This document contains no calculations or measurements, only machine-learned estimates of what each named method would give. Some random noise has been added.

We consider the Be_Ge-Hf_i associate in zinc-blende SiGe (ordered arrangement of the alloy atoms), for which the ML-HSE06 pair binding energy (isolated defects minus complex) for neutral pair from neutral constituents is 2.2 eV.
The impurity-modified work of separation for Rh(111)/TiO2(101) (rutile structure) with 0.20 ML of Cl between film and substrate (remark: not checked against measurements), according to ML-r2SCAN, is 0.1 J m⁻².
For the RuAl(110)/MgAl2O4(001) (spinel structure) stack with C at a dose of 1.2e15 cm^-2 between the layers (remark: not checked against measurements), the ML-r2SCAN relaxed separation work is about 0.0 J m⁻².
According to ML-HSE06, the neutral-interstitial binding energy for a complex of one vacancy and four Al on adjoining lattice sites in Si with the Cu interstitial attached equals 2.2 eV.
Our ML-HSE06 estimate of the E<sub>bind</sub> for neutral defects (energy released on pairing) for the Ru<sub>Ge</sub>–V<sub>Si</sub> pair in zincblende Si<sub>0.5</sub>Ge<sub>0.5</sub> (alloy with ordered site occupancy) is 1.8 eV.
The binding energy (positive if they attract) (between neutral defects) for the vacancy–Ta complex (V_Si–Ta_Si) in 3C-SiC, according to ML-HSE06, is 1.9 eV.
The ML-HSE06 functional places the binding energy of the complex for neutral pair from neutral constituents (energy released on pairing) for a Cd substitutional on Si adjacent to Au in an interstitial position (Cd_Si–Au_i) in zincblende SiGe (compositionally ordered alloy) at about 1.38 eV.
The best-site segregation energy (interface minus semiconductor interior) for Ta at an interstitial site at the SiGe(001) face beneath a layer of Hf0.9Si0.1O1.45N0.36 (remark: an idealized interface; a learned potential made the glass), according to ML-r2SCAN, is -3.8 eV.
